These calculated values have been blurred a little, so none is exact.

Modelling an YIr$_2$ contact to AlN(10$\bar{1}$0) (remark: this method failed its lab check) with approximate r²SCAN with HSE06 band edges, one finds that the hole injection barrier is about 2.7 eV.
This section concerns the N interstitial neighboring the N interstitial in monoclinic hafnium(IV) oxide (P2$_1$/c), whose metastable (3-/2-) CTL below the CBM in approximate DFT-HSE06 is about 1.9 eV.
The (+/2+) CTL above the VBM for Hf on Ga's site next to Ti on Ga's site in β-Ga2O3 (C2/m), according to approximate DFT-HSE06, is 3.24 eV.
The entry for Ga replacing Sn neighboring Sb replacing Sn in tetragonal rutile tin(IV) oxide records the approximate DFT-HSE06 association energy (neutral defects, isolated defects minus complex) as 2.29 eV.
The value we adopt for the approximate r²SCAN+rVV10 with HSE06 band edges conduction band discontinuity ΔE$_c$ (positive if higher in Sr$_2$PdO$_3$) of Immm Sr2PdO3(001) on P-3m1 BaMg2Sb2(0001) is -0.4 eV.
If you need the association energy (neutral defects, isolated defects minus complex) for a substitutional S impurity neighboring a substitutional Sn impurity in alpha-germanium, approximate DFT-HSE06 gives 0.21 eV.
We report the approximate DFT-r2SCAN energy with respect to the main interfacial site when replacing Si in the first atomic layer of silicon for the Si$_{0.75}$Ge$_{0.25}$/Si(110) heterojunction with Sn on an interfacial Ge or Si site (1.19×10¹⁴ atoms/cm²) (remark: the alloy is an ordered stand-in) as about 0.02 eV.
Applied to F replacing O neighboring a vacant O site in rutile germanium(IV) oxide, approximate DFT-r2SCAN gives the minimum computed energy of the pair at 3.82 Å relative to the pair at its shortest separation (total charge +3) as about 0.9 eV.
Method: approximate HSE06 (Ansatz, on a learned potential's structure, coarse mesh); property: segregation energy per defect; structure: the second structural variant of the Σ9(114) W boundary with Cl segregated to the spacious substitutional site; value: about -2.9 eV.
Approximate PBE0 puts the association energy ((Si$_{Hf}$–Si$_{Hf}$)$^{+}$ formed from Si$_{Hf}^{0}$ + Si$_{Hf}^{+}$, isolated defects minus complex) for Si replacing Hf neighboring Si replacing Hf in hafnium(IV) oxide (HfO$_2$) (Pca2$_1$) at about 1.0 eV.
Note on a vacant O site in low quartz (silicon(IV) oxide): metastable (+/2+) CTL above the VBM with approximate DFT-HSE06 is about 3.39 eV.
For diffusion of interstitial Br in trisilicon tetranitride (Si$_3$N$_4$) (P6$_3$/m, β-phase, q=+1), we find the approximate DFT-HSE06 barrier to migration in the [0 0 1] direction to be about 0.8 eV.
What does approximate HSE06 + SOC give for the ΔE$_{seg}$ (bulk reference) of Ga for Si in the film (site 20, with 6 Ti and 4 Si as neighbours) at a contact of amorphous Ti0.50Si0.50 on Si, wide sample 3? about -0.9 eV.
In the approximate DFT-HSE06 description of a substitutional B impurity neighboring a substitutional Sn impurity in diamond-cubic germanium (Fd$\bar{3}$m), the association energy (neutral defects, isolated defects minus complex) is 0.21 eV.
